Output of a DFT surrogate for possibly hypothetical materials

ML-r²SCAN predicts that a-FeHfCo (atomic ratio Fe:Hf:Co = 63:21:16) (remark: a learned potential made the glass) has a formation energy per atom (E_form) of -0.01 eV per atom.

ML-r2SCAN+U predicts that Sc2VTaO6 (P1) has a mh of 7.6 m_0.

ML-HSE06, on the structure from r2SCAN predicts that InNbMoO7 (P4/mmm) has an electronic contribution to the relative permittivity at the HSE06 level of 4.87.

ML-r²SCAN predicts that Th5SIn4 (P4/mmm) has an E_form of -0.67 eV per atom.